All results below come from a machine-learned surrogate that estimates what the named method would give; none is a calculation or measurement. Some random noise has been added.

Property: dopant segregation energy (best interface site relative to the semiconductor interior, negative if the interface is preferred); system: a substitutional S atom located at the SiGe(110)/K boundary (remark: an idealized interface); surrogate r2SCAN value: -3.4 eV.
With the surrogate r2SCAN functional, the best-site segregation energy (interface minus semiconductor interior) for an interstitial B atom at the interface of Si(111) with an overlayer of La4Rh3 (relaxed from COD 1541074) (remark: an idealized interface) works out to about -3.2 eV.
Density functional theory with surrogate r2SCAN puts the relaxed interfacial work of separation for the Co(0001)/zircon-type ZrSiO4(100) interface after the addition of C at 0.40 monolayer coverage (remark: not checked against measurements) at about 0.5 J/m².
The surrogate HSE06 data give the defect-pair binding energy for the nearest-neighbour pair of an interstitial Sc atom and H on the O sublattice in anatase TiO2 (remark: all defects neutral) as about 1.4 eV.
For a vacancy with two B and two C on neighbouring lattice sites in germanium, surrogate HSE06 gives the total binding energy (neutral cluster relative to all its separate neutral parts, positive if bound) as about 0.55 eV.
